# Values estimated by a neural network for materials that may not exist

Gd2ZrGaGe5 (Amm2) / ML-r²SCAN / estimated E_gap: 0.00 eV
FeCuBe2 (P4/mmm), (110) surface / ML-r²SCAN / work function: 4.82 eV